Source of all values: a machine-learned model estimating the named method's output, not calculations or measurements. Some random noise has been added.

Within estimated r2SCAN, the impurity-modified work of separation for Tl(0001) on MoSi2(001) (molybdenum disilicide structure) with O impurities at 8.8e14 cm⁻² where the two meet (remark: not checked against measurements) comes to 1.1 J/m².
For a system consisting of C substituting for Si at an interface site in the Zr5Si3/Si(111) stack (remark: an idealized interface), the estimated r2SCAN dopant segregation energy (best interface site relative to the semiconductor interior, negative if the interface is preferred) is -1.4 eV.
At the estimated HSE06 level, the pair binding energy for the nearest-neighbour pair of one N atom in an interstitial position and Bi occupying one Ge site in Ge (Fd-3m) (remark: all defects neutral) is about 0.7 eV.
Note that the estimated HSE06 defect-pair binding energy for the first-neighbour pair formed by substitutional Te on the Ge site and a single Mo atom replacing Ge in germanium (remark: all defects neutral) is 2.1 eV.
